# Predictions of a model fitted to DFT for known or invented materials (not calculations)

We ran ML-r2SCAN+rVV10 on Al4C3 (0001)/cubic ZnS (111)B, fit 4 (remark: this method failed a lab check) and found that its ideal work of separation is 1.01 J m-2.
We ran ML-r2SCAN+rVV10 on AlInN2 (010) [wurtzite (10-10)]/CdTe (110) (remark: this method failed a lab check) and found that its ideal work of separation is 0.90 J m-2.
We ran ML-r2SCAN+rVV10 on CrB4 (100)/Y2C (0001) (remark: this method failed a lab check) and found that its ideal work of separation is 3.85 J m-2.
When Bi3Se4 (0001)/MoSi2 (001) is calculated with ML-r2SCAN+rVV10 (remark: this method failed a lab check), the ideal work of separation is 1.03 J m-2.